Task: estimate the ML-r2SCAN meta-GGA result for a film of Nb3Te on 3C-SiC (001).
Answer: interface energy 1.8 J/m²

Q: What does ML-r2SCAN meta-GGA give for a film of TiH2 on AlGaAs2 (110)?
A: The interface energy is 1.1 J/m².

Q: What does ML-r2SCAN meta-GGA give for a film of Y5Sn3 on β-Ga2O3 (001)?
A: The interface energy is -3.9 J/m².

Task: estimate the ML-r2SCAN meta-GGA result for YAg on ZnO(0001).
Answer: interface energy -5.1 J/m²

Q: What does ML-r2SCAN meta-GGA give for a film of Sb on InAlP2 (001)?
A: The interface energy is 0.6 J/m².

Q: What does ML-r2SCAN meta-GGA give for a film of ZrGe2 on β-Ga2O3 (-201)?
A: The interface energy is -1.9 J/m².

Task: estimate the ML-r2SCAN meta-GGA result for a film of TiSb on InAlP2 (001).
Answer: interface energy 0.3 J/m²

Task: estimate the ML-r2SCAN meta-GGA result for a film of Zr6FeAl2 on 4H-SiC (000-1).
Answer: interface energy 1.1 J/m²